Neural-network predictions for known or invented materials (not calculations).

ML-DFT (r2SCAN) run on intermetallic TaFe3Co8Ga4 [P4/mmm] finished: bulk elastic modulus = 199 GPa